Surrogate-model predictions

We ran estimated HSE06 on the V_Si-C_i pair in diamond cubic Si [Fd-3m] and found that its binding energy at E_F = mid-gap is 3.23 eV.

We ran ML-estimated DFT-HSE06 on a Na-for-Hf substitution neighboring a vanadium interstitial in monoclinic hafnium dioxide [No. 14] and found that its pairing energy for $\mathrm{Na_{Hf}}^{-1}$ + $\mathrm{vanadium_{i}}^{+3}$ -> ($\mathrm{Na_{Hf}}$–$\mathrm{vanadium_{i}}$)$^{+2}$ (energy cost of separating the pair) is 1.68 eV.

We ran estimated HSE06 on a complex of the C_O substitutional defect and interstitial Be at nearest-neighbour separation in alpha-Al2O3 and found that its binding energy (positive if they attract) (C_O(0) + Be_i(+2) → C_O–Be_i(+2)) is 0.91 eV.

When C on Zn's site next to Ga on Zn's site in zinc-blende ZnSe is calculated with ML-HSE06, the fixed-charge binding energy (q = +3) is -0.4 eV.

We ran ML-predicted HSE06 on the 1NN complex of the In_Si substitutional defect with interstitial C in 4H-SiC and found that its pair binding energy at total charge -1 is 0.28 eV.

When the V_Si-Li_i pair in β-Si3N4 is calculated with ML-predicted HSE06, the fixed-charge binding energy for v_Si(-1) + Li_i(+1) → v_Si–Li_i(0) is 2.26 eV.

We ran ML-predicted HSE06 on a complex of interstitial Fe and an extra, interstitial H atom in bixbyite In2O3 and found that its binding energy for E_F pinned at the host's own trapped hole's level is -1 eV.

When the Be_Zr-Co_i pair in HfZrO4 [Pc] (an ordered alloy) is calculated with surrogate HSE06, the binding energy of the +2 complex is 2.83 eV.